compound	method	remark	result
W(110) on Sr-ended SrSnO3(010) (orthorhombic perovskite structure)	ML-r2SCAN+rVV10 with HSE06 band edges	-	Φ_Bn -0.2 eV
AlP0.0625As0.9375/AlP on a (001) GaAs substrate	ML-HSE06 + SOC	this method failed a lab check	valence-band offset (first layer minus the second layer) 0.3 eV